Estimates from a network trained on simulations for materials that may not exist (not first-principles results)

## non-crystalline Ba₀.₅₆H₀.₂₉O₀.₁₅ (density 1.844 g/cm³)
ML-r2SCAN results
remark: a learned potential made the glass
ε(0): 14.4

## non-crystalline hafnium lanthanum oxynitride (La/(Hf+La) = 0.12, N/(N+O) = 0.07)
ML-r2SCAN results
remark: a learned potential made the glass
ε(0): 20.7

## non-crystalline Zr₀.₇₃Al₀.₁₅Ti₀.₁₂O₁.₉₃
ML-r2SCAN results
remark: a learned potential made the glass
ε(0): 22.0

## amorphous Sb81Ca14Zn5 oxide
ML-r2SCAN results
remark: a learned potential made the glass
ε(0): 14.1

## non-crystalline Te₀.₃₄S₀.₃₂La₀.₃As₀.₀₄
ML-r2SCAN results
remark: a learned potential made the glass
ε(0): 25.1

## non-crystalline yttrium hafnium oxynitride (Hf/(Y+Hf) = 0.16, N/(N+O) = 0.43)
ML-r2SCAN results
remark: a learned potential made the glass
ε(0): 21.1

## non-crystalline Y₀.₆₇Hf₀.₁₉P₀.₁₄O₁.₇₃
ML-r2SCAN results
remark: a learned potential made the glass
ε(0): 16.4

## amorphous Ge47Ti34Ta19 oxide
ML-r2SCAN results
remark: a learned potential made the glass
ε(0): 12.2

## non-crystalline Zn₀.₇₇Al₀.₁₂Nb₀.₁₁O₁.₂₃
ML-r2SCAN results
remark: a learned potential made the glass
ε(0): 14.1

## non-crystalline Se₀.₇₁Ge₀.₁₅In₀.₁₄
ML-r2SCAN results
remark: a learned potential made the glass
ε(0): 11.9

## non-crystalline Y₀.₆₉Hf₀.₃₁O₁.₆₆
ML-r2SCAN results
remark: a learned potential made the glass
ε(0): 19.0

## non-crystalline hafnium zirconium aluminum oxynitride (Zr/(Hf+Zr+Al) = 0.14, Al/(Hf+Zr+Al) = 0.05, N/(N+O) = 0.17)
ML-r2SCAN results
remark: a learned potential made the glass
ε(0): 21.6

## amorphous Fe46B41P13 oxide
ML-r2SCAN results
remark: a learned potential made the glass
ε(0): 7.46

## non-crystalline Sr₀.₉₂Mg₀.₀₈Ox
ML-r2SCAN results
remark: a learned potential made the glass
ε(0): 13.7

## non-crystalline Te₀.₄₇Se₀.₃Si₀.₁₅Ge₀.₀₈
ML-r2SCAN results
remark: a learned potential made the glass
ε(0): 13.4

## non-crystalline Al₀.₃₄Hf₀.₃₄Te₀.₃₂O₁.₈₃
ML-r2SCAN results
remark: a learned potential made the glass
ε(0): 14.3